Calculated results with some random noise added

| Compound | Case | Functional | Remark | Result |
|---|---|---|---|---|
| rhombohedral perovskite LaAlO3 | F on O's site next to a vacancy of La | approximate HSE06 | - | complex binding energy for total charge -2 0.69 eV |
| alpha-Al2O3 | missing Al atom beside a Mg_Al substitution | approximate HSE06 | Mg_Al–v_Al(-4) may not be converged; Mg_Al–v_Al can rearrange into a lower defect | location of ε(-3/-4) above the valence band edge 2.64 eV |